Machine-learning estimates, not calculations

| Compound | Theory | Remark | Work of separation W_sep [J m-2] |
|---|---|---|---|
| film of hexagonal carbon(0001) on Ca4Bi2O(001) | surrogate r2SCAN+rVV10 | this method failed a lab check: work of separation | 0.3 |
| film of palladium diarsenide (111) on TiRu(111) | surrogate r2SCAN+rVV10 | - | 4.2 |
| R-3m Y2C(0001) on Fd-3m Bi2Ru2O7(111) | surrogate r2SCAN+rVV10 | - | 5.5 |
| film of hexagonal cadmium selenide (11-20) on calcium molybdate (112) | surrogate r2SCAN+rVV10 | - | 0.6 |
| film of aluminum phosphate (0001) on silver cobalt oxide (0001) | surrogate r2SCAN+rVV10 | - | 1.2 |
| film of trigonal silica(10-10) on iron diselenide (010) | surrogate r2SCAN+rVV10 | - | 1.6 |
| film of magnesium(10-10) on ThGe(100) | surrogate r2SCAN+rVV10 | - | 1.4 |
| film of TlAgTe(100) on SrCaGe(001) | surrogate r2SCAN+rVV10 | - | 1.3 |
| film of yttrium fluorosulfide (0001) on barium bromide (100) | surrogate r2SCAN+rVV10 | - | 0.6 |
| film of titanium disilicide (010) [Cmcm] on iron palladium (001) | surrogate r2SCAN+rVV10 | - | 4.5 |
| film of TmMg(100) on chromium(111) | surrogate r2SCAN+rVV10 | - | 2.9 |
| film of NbAu2(10-11) on NdHg(100) | surrogate r2SCAN+rVV10 | - | 3 |
| film of dititanium carbide (100) on VRh3(100) | surrogate r2SCAN+rVV10 | - | 4.4 |
| Pm-3m LaMg(100) on Im-3m W(100) | surrogate r2SCAN+rVV10 | - | 3 |
| film of tin dioxide (110) on strontium titanate (110) | surrogate r2SCAN+rVV10 | - | 1.2 |
| P-43m Cu3VS4(100) on Pa-3 FeS2(100) | surrogate r2SCAN+rVV10 | - | 1 |
| film of VIr3(111) on Sc3InN(111) | surrogate r2SCAN+rVV10 | - | 4.5 |
| film of dihafnium sulfide (10-10) on ditungsten carbide (101) | surrogate r2SCAN+rVV10 | - | 3.9 |
| film of VTc(100) on AgCd2GaS4(100) | surrogate r2SCAN+rVV10 | this method failed a lab check: work of separation | 2.9 |
| film of BaAg5(10-10) on SrSn(010) | surrogate r2SCAN+rVV10 | - | 1.1 |
| film of molybdenum(100) on diyttrium carbide (0001) | surrogate r2SCAN+rVV10 | - | 2.8 |
| Fd-3m ZrW2(110) on P63/mmc V2GaC(0001) | surrogate r2SCAN+rVV10 | - | 4.8 |
| film of Co2MnGa(100) on lutetium oxide (110) | surrogate r2SCAN+rVV10 | this method failed a lab check: work of separation | 1.7 |
| P63/mmc TaS2(0001) on P63/mmc CuS(0001) | surrogate r2SCAN+rVV10 | - | 1 |